Please note that all values here are machine-learned estimates of the indicated method's results, not actual calculations or measurements. Some random noise has been added.

Density functional theory with surrogate HSE06 puts the complex binding energy (sum of the two neutral formation energies minus that of the neutral pair) for Br at a site normally held by Ge paired with the Cd-on-Ge substitution at nearest-neighbour distance in SiGe, ordered as zinc blende (the real alloy is random) at 1.3 eV.
Within surrogate HSE06, the neutral binding energy (referenced to the two isolated neutral defects, positive if pairing is favoured) for a complex of an extra Zn atom between lattice sites and a single Ti interstitial at nearest-neighbour separation in Ge comes to 1.0 eV.
Note that the surrogate HSE06 binding energy (drop in energy from two distant neutral defects to one neutral pair) for a substitutional Na atom and a single Cu interstitial on neighbouring sites in silicon is about 2.5 eV.
Surrogate HSE06 interstitial detachment energy (cost of moving the added interstitial far from the cluster, all species neutral) for the complex formed when a single O interstitial joins a vacancy with one Mg on neighbouring lattice sites in Si: 2.41 eV.
In the surrogate HSE06 description of substitutional Cl on the Si site paired with an extra O atom between lattice sites at nearest-neighbour distance in silicon, the binding energy (drop in energy from two distant neutral defects to one neutral pair) is 1.7 eV.
Using surrogate HSE06, we find that the interstitial trapping energy (energy before capture minus energy after, neutral charge states throughout) for the defect in germanium made by adding an extra Ni atom between lattice sites to a monovacancy with three In substituted in its first shell is 0.9 eV.
Surrogate HSE06 defect binding energy (pair and separate parts all uncharged, positive means bound) for Ca substituting for Si and interstitial Ag side by side in Si: about 2.6 eV.
The entry for an interstitial Na atom in the first coordination shell of one Li atom in an interstitial position in SiGe records the surrogate HSE06 neutral binding energy (referenced to the two isolated neutral defects, positive if pairing is favoured) as 0.90 eV.
If surrogate HSE06 is used for a complex of one vacancy and two S and two Se on adjoining lattice sites in Ge (Fd-3m), the resulting total binding energy (neutral cluster relative to all its separate neutral parts, positive if bound) is 8.6 eV.
Density functional theory with surrogate HSE06 puts the pairing energy (isolated neutral defects minus neutral pair, positive if bound) for Co at an interstitial site next to the Zr_i defect in Ge at 1.9 eV.
The surrogate HSE06 prediction for the defect-defect binding energy of SiGe, ordered as zinc blende (the real alloy is random) containing the H_i defect and a single Mg atom replacing Si as nearest neighbours (remark: all defects neutral) is 1.69 eV.
Question: For a dopant-vacancy complex of composition InZn2V in silicon, what is the cluster binding energy (isolated neutral vacancy and dopants minus the neutral cluster) in surrogate HSE06? Answer: 5.57 eV.
Within surrogate HSE06, the trap binding energy (last interstitial only, all species neutral, positive if trapped) for the complex formed when an interstitial Pt atom joins the dopant-decorated vacancy SeV in Ge comes to about 3.32 eV.
The surrogate HSE06 value of the neutral-state binding energy for the H interstitial and Si occupying one Ge site in adjacent positions in the germanium lattice is 0.0 eV.
Surrogate HSE06 complex binding energy (sum of the two neutral formation energies minus that of the neutral pair) for Al at an interstitial site directly beside H at an interstitial site in SiGe (F-43m): about 1.79 eV.
